Machine-learning estimates for possibly hypothetical materials (not simulated directly):

In5As2Sb2 (Cmce) by ML-r²SCAN -> modulus of elasticity in tension 45.0 GPa
TiAl5Lu3O14 (P321) by ML-r²SCAN -> modulus of elasticity in tension 194 GPa
Zr7GeMo16O64 (C2/m) by ML-r²SCAN -> modulus of elasticity in tension 58 GPa
AgSr4Ba3 (P4/mmm) by ML-r²SCAN -> modulus of elasticity in tension 18.8 GPa
Co9In3Zr2HfLa5 (Amm2) by ML-r²SCAN -> modulus of elasticity in tension 87 GPa
ZrNF (Pc) by ML-r2SCAN+rVV10 -> modulus of elasticity in tension 192 GPa
Co14Si3Ge7Os2Pb7 (P-1) by ML-r²SCAN -> modulus of elasticity in tension 117 GPa
RbKS (P21/c) by ML-r2SCAN+rVV10 -> modulus of elasticity in tension 23.0 GPa